Estimates, from a fitted model

For each compound: ML-estimated lattice constant a [Å]; ML-estimated polycrystalline bulk modulus [GPa]; ML-estimated formation energy [eV/atom]; ML-estimated thermal conductivity [W/m·K]
ErFe10Mo2 [No. 139]: 7.42, 172, -0.02, 10
Al12.45Co20.4Pd9.6Fe17.55Ni40 [No. 225]: 3.583, 171, -0.28, 55
Cs3Cd1.96Hg0.04Cl7 [No. 139]: 5.018, 23.4, -1.9, 0.68
Mn0.2Cu0.8Pt3 [No. 221]: 4.173, 244, -0.15, 35
Hf0.7Rh0.3Fe2 [No. 227]: 7.31, 164, -0.31, 14
BaSr4Ag2N4 [P4/ncc]: 8.02, 56, -0.60, 1.3
K2NaYCl6 [No. 225]: 10.60, 19.7, -2.4, 1.2
CeAg2Pb [No. 225]: 7.00, 65, -0.38, 12
Mn3GaO [Pm-3m]: 4.063, 102, -0.79, 6.5
BaLaMnRuS6 [I4/mcm]: 9.09, 62, -1.5, 1.0
Y4PdIn [No. 216]: 11.37, 61, -0.58, 1.1
NaTePt [No. 194]: 4.384, 46.3, -0.58, 8
Cd0.89Mg0.11 [No. 194]: 8.29, 48.0, -0.03, 59
MoBr [No. 166]: 4.878, 24.8, -0.43, 3.0
Mn5Si0.64B2P0.36 [I4/mcm]: 5.787, 166, -0.41, 9
Sr2TmIrO6 [No. 225]: 7.40, 159, -2.7, 2.8
Tb2NiGa8 [No. 123]: 4.212, 83, -0.52, 31
Sr2MoSO6 [Fm-3m]: 7.89, 67, -2.5, 1.7
CdSnCl2O [P42/m]: 7.14, 29.2, -1.3, 0.8
SmLiO2 [R-3m]: 4.171, 103, -3.2, 3.0
Zr2Al0.3Sn0.7C [No. 194]: 3.379, 140, -0.9, 21
Dy4PtCu [No. 216]: 10.90, 68, -0.59, 2.2
TbNi0.74Bi1.86Sn0.04 [No. 129]: 4.599, 76, -0.61, 12
Sr3Bi4Ni4O2 [No. 139]: 4.534, 60, -0.9, 7.1